A fitted model's guesses for materials that may not exist:

bcc molybdenum(111) deposited on tetragonal BST50(110) [perovskite (100)] was studied in ML-r2SCAN+rVV10 with HSE06 band edges (remark: this method failed a lab check), where its electron barrier equals 0.27 eV.
Within ML-r2SCAN, quasi-harmonic to first order, C5 Si2 [Pna2$_{1}$, orthorhombic] is found to have a mean linear thermal expansion at 300 K by r2SCAN of 10.4 10⁻⁶/K.